Machine-learning estimates, not calculations

{"formula": "Fm-3m platinum(100) on a P-43m copper tantalum telluride (100) substrate", "xc": "ML-r2SCAN+rVV10", "remark": "this method failed a lab check: work of separation", "work of separation [J/m²]": 1.82}
{"formula": "I4/mcm copper dialuminide (110) on a Pm-3m YPt3(111) substrate", "xc": "ML-r2SCAN+rVV10", "work of separation [J/m²]": 3.54}
{"formula": "film of magnesium(0001) on ZrO2-terminated barium zirconate (001) (cubic perovskite type)", "xc": "ML-r2SCAN+rVV10", "remark": "this method failed a lab check: a work of adhesion's change between two substrates", "work of separation [J/m²]": 0.71}
{"formula": "Fm-3m HoAs(100) on Pnma NiSi(001)", "xc": "ML-r2SCAN+rVV10", "work of separation [J/m²]": 1.69}
{"formula": "Pnma Pt2Ge3(201) on a P6/mmm niobium diboride (11-20) substrate", "xc": "ML-r2SCAN+rVV10", "work of separation [J/m²]": 2.79}
{"formula": "R-3m RbNdS2(10-14) on a Pnma neodymium(III) sulfide (101) substrate", "xc": "ML-r2SCAN+rVV10", "work of separation [J/m²]": 0.82}
{"formula": "Pm-3m ThRh3(100) on Pnma SrSnO3(101)", "xc": "ML-r2SCAN+rVV10", "remark": "this method failed a lab check: work of separation", "work of separation [J/m²]": 3.51}
{"formula": "I4/mcm Hf2Ge(112) on a R-3m boron subarsenide (0001) substrate", "xc": "ML-r2SCAN+rVV10", "remark": "this method failed a lab check: work of separation", "work of separation [J/m²]": 3.94}